ML estimates for possibly hypothetical materials

compound  symmetry  system  functional  lattice thermal diffusivity [mm²/s]
MgBeZn2O4  I-42m  temperature: 300 K  ML-DFT (r2SCAN)  10.2
LaIrO4  P2/c  temperature: 300 K  ML-DFT (r2SCAN)  2.19
K2RbPaTe4  P2/m  temperature: 300 K  ML-r2SCAN+rVV10  1.13
Hf3SnO8  P1  temperature: 300 K  ML-DFT (r2SCAN)  3.00
Ca2AlSbSe6  C2/c  temperature: 300 K  ML-DFT (r2SCAN)  0.65
BaMgCr4Ni2S10  R-3m  temperature: 300 K  ML-DFT (r2SCAN)  1.64
BaSrBe2O4  Pm  temperature: 300 K  ML-DFT (r2SCAN)  1.48
YRuO3  P6_3cm  temperature: 300 K  ML-r2SCAN+U  5.5
Rb5ScO4  Pmmn  temperature: 300 K  ML-DFT (r2SCAN)  0.69
B14Te13S8  R3  temperature: 300 K  ML-r2SCAN+rVV10  3.29
CSe  P63mc  at 300 K  ML-r2SCAN+rVV10  19.3
K8Cr4UO18(NO3)2  P-1  temperature: 300 K  ML-DFT (r2SCAN)  0.316